Surrogate-model predictions

With ML-estimated HSE06, we obtain for C on the Ga sublattice paired with one F atom in place of a host N atom at nearest-neighbour distance in wurtzite GaN an association energy for C_Ga(+1) + F_N(0) + e⁻ → C_Ga–F_N(0) of 2.12 eV.

Calculations on Ta at a site normally held by Zn and N at a site normally held by Se side by side in zinc-blende ZnSe (space group F-43m) with ML-estimated HSE06 yield a binding energy when E_F lies at the conduction band's bottom of 0.53 eV.